These calculated values have been blurred a little, so none is exact

1. 4H-silicon carbide, pair made of a Cl-on-C substitution and a vanadium-on-Si substitution: approximate HSE06 binding energy (positive if they attract) (Cl_C(+1) + vanadium_Si(-1) → Cl_C–vanadium_Si(0)) 1.58 eV
2. zincite (ZnO), Li at an interstitial site immediately neighbouring the Na_Zn substitutional defect: approximate HSE06 (remark: a level of Na_Zn may be missing) neutral complex dissociation energy 3.63 eV
3. zinc-blende GaAs (space group F-43m), gallium in place of one arsenic atom next to a selenium atom occupying an arsenic site: approximate HSE06 binding energy (positive if they attract) (Ga_As(-1) + Se_As(+1) → Ga_As–Se_As(0)) 0.29 eV
4. beta-Si3N4, C_N-V_N pair: approximate HSE06 binding energy (positive if they attract) (C_N(-1) + v_N(-1) → C_N–v_N(-2)) 0.54 eV
5. SnO, Cl_O with a neighbouring V_O [+1], tetragonal: approximate r2SCAN activation energy for migration (within the (0 0 1) plane) 1.43 eV
6. InP (space group F-43m), O_int, q = 0, zinc-blende: approximate r2SCAN rate-limiting migration barrier (in all three dimensions) 2.21 eV
7. β-Ga2O3, vacant gallium site beside calcium substituting for gallium: approximate HSE06 (remark: Ca_Ga–v_Ga(-3) may not be converged; Ca_Ga–v_Ga can rearrange into a lower defect; the host may rearrange around v_Ga(-2); v_Ga can rearrange into a lower defect) binding energy of the -3 complex -0.37 eV
8. wurtzite GaN, single Li atom replacing Ga and P on the N sublattice side by side: approximate HSE06 (remark: Li_Ga–P_N can rearrange into a lower defect) binding energy (attraction positive) for Li_Ga(-1) + P_N(0) → Li_Ga–P_N(-1) 1.31 eV
9. 2H-MoS2, F on S's site next to Re on Mo's site: approximate HSE06 E(+1/0) − E_VBM 0.02 eV
10. monoclinic HfO2, Li atom at an interstitial site beside Si on the Hf site: approximate HSE06 binding energy (positive if they attract) (Si_Hf(0) + Li_i(+1) → Si_Hf–Li_i(+1)) 1.1 eV
11. bixbyite In2O3, nearest-neighbour configuration of Ga substituting for In and Al substituting for In: approximate HSE06 ε(+1/0) above the valence band maximum 0.71 eV
12. ZnS (space group F-43m), 0 state of Pd atom at an interstitial site, zinc-blende: approximate r2SCAN migration barrier (in all three dimensions) 0.45 eV
13. baddeleyite (ZrO2), substitutional Ca on the Zr site paired with substitutional Cl on the O site at nearest-neighbour distance: approximate HSE06 (remark: the host may rearrange around Ca_Zr–Cl_O(+3); Ca_Zr–Cl_O(+3) may not be converged; the host may rearrange around Ca_Zr(0); the host may rearrange around Cl_O(+3)) binding energy of the +3 complex 0.33 eV
14. rhombohedral LaAlO3 (space group R-3c), magnesium on the aluminum site: approximate HSE06 E(+2/+1) − E_VBM 0.12 eV
15. silicon, 1NN complex of the Sn-on-Si substitution with an interstitial N atom: approximate HSE06 +1/0 level, VBM-referenced 0.93 eV
16. In0.5Ga0.5As, with In and Ga in alternate (001) planes (the real alloy is mostly random), Sn on the In sublattice next to Be on the Ga sublattice: approximate HSE06 (remark: Be_Ga–Sn_In(0) can rearrange into a lower defect) binding energy evaluated at the conduction band's bottom 0.17 eV